The numbers that follow are not calculations or measurements: all are machine-learned estimates of what the specified method would give. Some random noise has been added.

Note on Sb(0001) deposited over C impurities at 3.4e14 cm⁻² on Re-terminated rhenium diboride-type ReB2(0001) (remark: this method has passed no lab check, and failed one on pairs that react): interfacial work of separation (both surfaces relaxed, impurity retained by the one that binds it more strongly) with ML-predicted r2SCAN+rVV10 is about 1.3 J/m2.
This section concerns an interface holding 2/3 ML of C between Pd(111) and rutile-type SnO2(110) (remark: this method failed a lab check: a work of adhesion's change between two substrates), whose relaxed work of separation (impurity left on the energetically preferred surface) in ML-predicted r2SCAN+rVV10 is about 2.2 J/m2.
In ML-predicted r²SCAN, the dopant segregation energy (best interface site relative to the semiconductor interior, negative if the interface is preferred) associated with an extra Fe atom between lattice sites at the interface between WSi2 and SiGe(100) (remark: an idealized interface) is about -2.38 eV.
Within ML-predicted r2SCAN+rVV10, the relaxed separation energy per unit area for the Ta(110)/anti-rutile-type Ti2N(111) boundary decorated with 5.5 O atoms per square nanometre (remark: this method has passed no lab check, and failed one on pairs that react) comes to 2.77 J/m2.
The entry for O replacing F next to Te replacing F in cubic calcium fluoride records the ML-predicted HSE pair binding energy (neutral pair from neutral constituents, energy released on pairing) as 1.48 eV.
The entry for the C2Se2V complex in diamond-cubic germanium (Fd-3m, cubic) (remark: all defects neutral) records the ML-predicted HSE total cluster binding energy as 4.85 eV.
The ML-predicted r2SCAN+rVV10 result for the interfacial work of separation of a film of Ru(0001) on BaO-terminated cubic perovskite-type BaZrO3(001) with 12.3 B atoms per square nanometre at the interface (remark: this method failed a lab check: a work of adhesion's change between two substrates) is 1.88 J/m2.
The ML-predicted r²SCAN functional places the segregation energy (final minus initial energy as the dopant leaves the semiconductor interior for the best interface site) for an interface between Ti and Ge(100) containing the Zn_i defect (remark: an idealized interface) at -2.8 eV.
Next is the O–O complex (O_i–O_i) in zinc blende ZnSe (F-43m), where ML-predicted HSE puts the binding energy Eb (> 0 is attractive) for neutral pair from neutral constituents at about 1.69 eV.
Property: Eb (neutral pair from neutral constituents, > 0 is attractive); system: Ta at the Cu position paired with Co in an interstitial position (Ta(Cu)–Co(i)) in cubic Cu2O (Pn-3m); ML-predicted HSE value: about 1.9 eV.
The pairing energy (neutral defects, positive if bound) that ML-predicted HSE assigns to the complex formed by Al in an interstitial position and Zr in an interstitial position (Al_i–Zr_i) in hexagonal lanthanum oxide (#164) is 0.0 eV.
The ML-predicted HSE binding energy (positive if they attract) (between neutral defects) for a Mn–Li defect pair (Mn_{Ti}–Li_{Sr}) in tetragonal SrTiO3 (I4/mcm) is about 0.2 eV.
For a dopant-vacancy complex of composition AsV in germanium (Ge) after capturing the Ag_i defect (remark: all defects neutral), ML-predicted HSE gives the interstitial trapping energy as 3.6 eV.
We report the ML-predicted r²SCAN work of adhesion (energy per area to part the interface into relaxed surfaces, leaving the impurity where the energy is lower) for Al2O3(0001) (corundum type) coated with TiN(001), with O at a dose of 9.2e14 cm^-2 at the boundary (remark: not checked against measurements) as 1.1 J/m2.
If you need the pairing energy (isolated neutral defects minus neutral pair, positive if bound) for As occupying one S site next to the Si-on-Mo substitution in ML MoS2, ML-predicted HSE gives 0.62 eV.
The short answer is that the ML-predicted r²SCAN bulk-to-interface segregation energy for an extra Ti atom between lattice sites located at the Si(111)/PdGa (relaxed from COD 8103055) boundary (remark: an idealized interface) is -1.7 eV.
For an extra Ti atom between lattice sites at the interface between Au and Si(111) (remark: an idealized interface), ML-predicted r²SCAN gives the dopant segregation energy (positive if the dopant prefers the semiconductor interior to every interface site) as about -1.3 eV.
